Surrogate-model predictions

compound; symmetry; case; method; result
α-Al2O3; R-3c, No. 167; V(O)–Mn(i) center; estimated HSE; E_bind (positive = bound) for n-type limit, EF = Ec 2 eV
monoclinic HfO2; P21/c, No. 14; Zr(Hf)–Be(i) center; surrogate HSE; E_bind (positive = bound) for neutral pair from neutral constituents 0.11 eV
4H-SiC; P63mc, No. 186; Al(Si)–Al(Si) center; ML-predicted HSE; E_bind (positive = bound) for n-type limit, EF = Ec -0.52 eV
diamond cubic Si; Fd-3m; interstitial Li next to interstitial Si; ML-HSE; E_bind (positive = bound) for (Li(i)–Si(i))^{-} formed from Li(i)^{+} + Si(i)^{-} + e⁻ 1.42 eV
Ga2O3; C2/m; Cd migration by the interstitial mechanism, β-phase, charge +2; ML-predicted r²SCAN; migration barrier 0.6 eV